crystal & space group & system & functional & remark & ionization energy [eV] \\
\hline
(01$\bar{1}$1) trigonal Zn$_2$Cd$_4$Sn$_6$Sb$_9$P$_3$ surface & P3m1 & - & ML-r2SCAN & - & 4.74 \\
(11$\bar{2}$6) rhombohedral CIPSe surface & R$\bar{3}$ & - & ML-r2SCAN+rVV10 & - & 5.55 \\
NdNaS2 & P21/c & (11-1) surface & ML-r2SCAN & 4f levels left out & 5.13 \\
(110) orthorhombic RbGaO$_2$ surface & Pna2$_1$ & - & ML-r2SCAN & - & 3.51 \\
(10$\bar{1}$) monoclinic SmAlSF$_4$ surface & Pm & - & ML-r2SCAN+rVV10 & 4f levels left out & 6.58 \\
(111) orthorhombic Sc$_2$SnO$_5$ surface & Amm2 & - & ML-r2SCAN & - & 6.64 \\
PdAlF6 & P-1 & (010) surface & ML-r2SCAN & - & 9.02 \\
NaCdAlP2 & P2/m & (001) surface & ML-r2SCAN & - & 2.62 \\